Surrogate-model predictions

ML-estimated HSE06 predicts that the vacancy–Y complex (V_O–Y_Si) in zircon-type hafnium silicate has an E_b (Fermi energy at the conduction band edge, positive = bound) of -0.36 eV.
ML-estimated HSE06 gives Fe on Ga's site next to Si on Ga's site in beta-Ga2O3 (C2/m) an E_b (Fermi energy at mid-gap, positive = bound) of 0.02 eV.
estimated HSE06 predicts that the Si–F complex (Si_Hf–F_O) in HfZrO4 (HZO) (Pc) (chemically ordered alloy) has an E_b (F_O¹⁺ + Si_Hf⁰ ⇌ (F_O–Si_Hf)¹⁺, positive = bound) of 0.54 eV.
ML-HSE06 gives the Ni–F complex (Ni_i–F_i) in o-hafnia (Pca21) an E_b (Fermi level at the host's own trapped hole's level, positive = bound) of -0.23 eV.
ML-predicted HSE06 predicts that the Si–Li complex (Si_O–Li_Al) in alpha-aluminum oxide (R-3c) has an E_b (Li_Al¹⁻ + Si_O⁶⁺ ⇌ (Li_Al–Si_O)⁵⁺, positive = bound) of 5.32 eV.
ML-HSE06 gives the In–Ag complex (In_Zr–Ag_Zr) in monoclinic zirconium dioxide (P21/c) an E_b (Fermi energy at mid-gap, positive = bound) of -0.39 eV.
ML-HSE06 gives the Li–vacancy complex (Li_i–V_N) in GaN (gallium nitride) an E_b (V_N¹⁺ + Li_i¹⁺ ⇌ (V_N–Li_i)²⁺, positive = bound) of -0.19 eV.
ML-predicted HSE06 gives the C–C complex (C_i–C_O) in alpha-quartz silica (P3221) an E_b (C_O⁰ + C_i¹⁺ ⇌ (C_O–C_i)¹⁺, positive = bound) of 4.45 eV.
ML-HSE06 predicts that the K–C complex (K_C–C_Si) in 4H-silicon carbide (P63mc) has an E_b (C_Si⁰ + K_C³⁻ ⇌ (C_Si–K_C)³⁻, positive = bound) of 1.94 eV.
estimated HSE06 predicts that the Ni–Sc complex (Ni_i–Sc_Al) in AlN (aluminum nitride) has an E_b (neutral defects, positive = bound) of 0.33 eV.